Estimates, from a fitted model

For each compound: ML-estimated band gap [electron-volts]; ML-estimated static relative permittivity; ML-estimated formation enthalpy [eV atom⁻¹]; ML-estimated Debye temperature θ_D [kelvin]; ML-estimated bulk modulus [GPa]
Ge0.5Te0.2Pb0.5Se0.8: 0.70, 38.4, -0.38, 164, 37.0
Na3Sr6Cu9Te2S15: 1.0, 14.0, -1.11, 270, 51
Ba4Ti3GeS12: 1.0, 38.3, -1.76, 276, 49.8
CuP5: 1.0, 13.0, -0.12, 428, 66
Ba0.1Sr1.9PbO4: 1.8, 21.3, -2.33, 343, 106
Na2Re6Ti3S8Cl10: 1.2, 11.2, -1.09, 191, 29.5
Tl6CuTe1.2Se0.8O10: 2.1, 18.7, -0.97, 183, 43.3
K2MgTe2 (#72): 3.2, 7.8, -1.21, 158, 18.4